# Machine-learning estimates (not calculations)

[an ML model of the study of adsorption in HSE06+D4 (starting from r2SCAN's structures)] (10-10) Ni3Au2Sn4 surface [P3m1, No. 156]: adsorption energy ΔE_F calculated with HSE06+D4 = -0.42 eV
[an ML model of the study of adsorption in HSE06+D4 (starting from r2SCAN+rVV10's structures)] (010) La4NiGa3 surface [Pmm2, No. 25]: adsorption energy ΔE_O calculated with HSE06+D4 = -2.38 eV
[ML-r2SCAN meta-GGA] (111) Ti2Mg3 surface [Cmce, No. 64]: adsorption energy E_ads of F at the r2SCAN level = -2.66 eV
[ML-BEEF-vdW, on RPBE's structures] (100) ScIrGa5 surface [P4/mmm, No. 123]: H adsorption energy (BEEF-vdW) = -0.24 eV
[an ML model of the study of adsorption in HSE06 (starting from r2SCAN's structures)] (010) Ca4Ga3Ge surface [Pmm2, No. 25]: H adsorption energy (HSE06) = -0.48 eV
[ML-r2SCAN meta-GGA] (001) RaAg2SnS4 surface [I-42m, No. 121]: adsorption energy E_ads of O at the r2SCAN level = 1.58 eV
[ML-BEEF-vdW, on RPBE's structures] (130) Sr2Ge2Si surface [Cmcm, No. 63]: H adsorption energy (BEEF-vdW) = -0.18 eV
[ML-RPBE] LiCoN2 [R3m], (01-15) surface: ΔE_CO* (RPBE) = -1.07 eV